## Mn<sub>2</sub>O<sub>3</sub>Zn [No. 74]
ML-r2SCAN+U and HSE06 results
electronic dielectric constant: 4.4

## Ba<sub>3</sub>V<sub>2</sub>O<sub>8</sub> (01-12) with a HoRh (100) overlayer
ML-r2SCAN+rVV10 with HSE06 band edges results
remark: this method failed a lab check; 4f levels left out
electron Schottky barrier: 0.9 eV

## Al<sub>2</sub>ZnCu<sub>4</sub>AgIr<sub>4</sub> [No. 12], (112) surface
ML-r2SCAN meta-GGA results
workfunction: 4.9 eV

## monolayer MoTe<sub>2</sub> in contact with Tl (0001)
ML-r2SCAN+rVV10 results
unrelaxed work of separation W<sub>sep</sub>: 0.5 J/m2